Approximate values from a learned model for materials that may not exist (not simulated directly):

Crystal & Symmetry & Case & Method & Remark & Result \\
\hline
FeNi2O4 & Fd-3m, no. 227 & - & ML-DFT (PBEsol) & - & room-temperature resistivity 66 μΩ cm \\
amorphous Al2O3 with a crystalline W3Ta overlayer & - & - & ML-r2SCAN meta-GGA & a learned potential made the glass & W_sep (unrelaxed) 2.79 J/m² \\
Au2Ga on Ge(111) & - & - & ML-r2SCAN with HSE06 band edges & this method failed a lab check & electron barrier height 0.71 eV \\
PdRhSr6 & Amm2, no. 38 & - & ML-r2SCAN+rVV10 & - & predicted electronic band gap 0.00 eV \\
Si0.7Al0.3O1.13N0.48 glass & - & - & an ML model of a learned potential & - & volumetric mass density 2.66 g/cm^3 \\
Sr9Cu2Zn4O14 & C2/m & N on O's site & ML-r2SCAN with HSE06 band edges & further charges may be stable & (0/1-) charge transition level above the VBM 2.00 eV \\
Pd13Ge2 & P-1, no. 2 & - & ML-r2SCAN meta-GGA & - & shear modulus G 35.8 GPa \\
AgCeS2 & I41md, no. 109 & - & ML-HSE06 hybrid DFT & - & predicted electronic band gap 2.17 eV \\
film of Rh(001) on YTaO4(−111) (M′-fergusonite type) & - & - & ML-r2SCAN+rVV10 with HSE06 band edges & - & electron barrier height 2.27 eV \\
film of AgMg(110) on Al2O3(0001) (corundum structure) & - & - & ML-r2SCAN+rVV10 & this method failed a lab check & reversible work per unit area to separate the interface into two free surfaces 1.49 J/m² \\
Ca3PtCu & Pmmn & (011) surface & ML-r2SCAN+rVV10 & - & surface energy 0.74 J/m² \\
film of CuZn(110) on MgO(110) (rock salt type) & - & - & ML-r2SCAN+rVV10 & this method failed a lab check & reversible work per unit area to separate the interface into two free surfaces 1.73 J/m² \\
WTaCsN4 & P31m, no. 157 & - & ML-r2SCAN+rVV10 & - & effective mass of electrons 0.76 mₑ \\
AlInMg2O5 & Cmc21, no. 36 & - & ML-r2SCAN meta-GGA & - & bulk modulus B 150 GPa \\
Ti2Am2SrO7 & I4/mmm, no. 139 & - & ML-r2SCAN+U & - & E_form -3.36 eV atom⁻¹ \\
BaMgO2 & Cmcm & Li on Mg's site & ML-r2SCAN with HSE06 band edges & further charges may be stable & (0/1-) charge transition level above the VBM 1.15 eV \\
c-BN(110)/ScPt3 interface & - & - & ML-r2SCAN meta-GGA & - & interface energy per unit area 3.53 J/m² \\
Ga5Lu3O12 garnet & - & substitutional barium impurity at the lutetium site (Ba(Lu)), in the growth limit that most favours this defect & ML-r2SCAN with HSE06 band edges & further charges may be stable & defect formation energy with EF halfway between the VBM and CBM 1.97 eV \\
FeNi3(110)/RbInSe2(01-12) (R-3m) interface & - & - & ML-r2SCAN+rVV10 with HSE06 band edges & this method failed a lab check & electron barrier height 0.23 eV \\
Sc4SiTe3 & P4/nmm & - & ML-r2SCAN+rVV10 & - & ωp 3.09 eV \\
C12H14N4S2 & Pmm2 & H on N's site & ML-DD-RSH-CAM & further charges may be stable & (1+/0) charge transition level above the VBM 0.84 eV \\
Ga & I4/mmm, no. 139 & single silicon impurity atom & ML-r2SCAN meta-GGA & - & enthalpy of solution from the pure element 0.85 eV \\
Co(Hg2H5)2(SO4)2 & P-1 & - & ML-r2SCAN+U+rVV10 and HSE06 & - & optical dielectric constant 3.73 \\
MoO2 & P42/mnm & (110) surface & ML-r2SCAN meta-GGA & - & DFT-r2SCAN adsorption energy of atomic fluorine -1.68 eV \\
In0.25Al0.125Ga0.625As/In0.875Al0.125As on GaAs(001) & - & - & ML-HSE06 + SOC & this method failed a lab check & valence band offset ΔEv (positive if lower in the second layer) -0.20 eV \\
BiInO3/KTa0.25Nb0.75O3 on NdScO3(001) & - & - & an ML model of a dielectric-dependent hybrid + SOC & this method failed a lab check & conduction band offset ΔEc (positive if lower in the first layer) -1.14 eV \\
Be2KRbCl6 & P3, no. 143 & - & ML-HSE06 hybrid DFT & - & predicted electronic band gap 7.06 eV \\
AlSr3Rb3K3P5 & I-4, no. 82 & - & ML-r2SCAN meta-GGA & - & shear modulus G 13.1 GPa \\
Be2SeS & Pna21 & - & ML-r2SCAN meta-GGA & - & isotropic average of the lattice thermal conductivity tensor at room temperature without isotopic disorder (phonon Boltzmann equation, r2SCAN meta-GGA) 55 W m⁻¹ K⁻¹ \\
Zn56AlRu15 & P-31m, no. 162 & (0001) face & ML-r2SCAN meta-GGA & - & energy of adsorption of NH3 (r²SCAN meta-GGA) -0.95 eV \\
Pd5In3 on AlN(10-10) & - & - & ML-r2SCAN meta-GGA & - & interface energy per unit area 2.23 J/m² \\
Rh & Im-3m & dilute Bi solute & ML-r2SCAN meta-GGA & - & enthalpy of solution from the pure element 0.90 eV \\